Estimates, from a fitted model

# ML-estimated band-gap energy [electronvolts]
Hf0.99Zr0.01O2 | 5.70
BiF0.25Br0.75 | 0.51
K3GdTe4Se3 | 1.03
NaSbAs2S6 | 1.96
ZnMn0.8Cd1.2O4 | 1.95
Pb0.95Sr0.05Te0.6Se0.35S0.05 | 0.36
Cs1.5K0.5CdSn3Se8 | 2.00
Ba2ZnSe5 | 1.91
As2OsO2F14 | 3.23
Tb0.9Y0.1H3 | 2.46
Ni2NF | 2.40
K2Mg6Se5S2 | 3.44
RbSnP | 1.00
K1.8Rb0.2Pd3Se4 | 1.32
AgGdO2 | 3.64
SbOBr0.61Cl0.39 | 2.93
Pd0.26Ni0.74O (P42/mmc) | 1.82
Cs2CuI4 | 2.09
Al0.04Ga0.96N | 3.42
Gd2O0.08N0.92Cl3 | 4.15
Ta3Se2NO12 | 3.74
Zn2MoSO7 | 4.35
Ag3SBr0.6I0.4 | 1.03
Sr0.7Hg0.3Se | 2.10
CaF3 | 3.38
Cs2Mn2Se3O12 | 2.97
CaMnH9 | 2.84
Ca6Ti0.1Sn0.9O8 | 4.79
CuInSe1.83Te0.17 (I-42d) | 0.95
RbYCdSe3 | 2.53
Eu2GaCrO6 | 2.34
Rb1.54Ti6.4Cu1.6O16 | 2.07